Surrogate-model predictions for known or invented materials (not first-principles results):

[ML-r²SCANh] AuYCaB3C3Si (R3): ΔH_f = -0.44 eV/atom
[ML-HSE06] dipotassium ditungstate (C2/m): ΔH_f = -2.20 eV/atom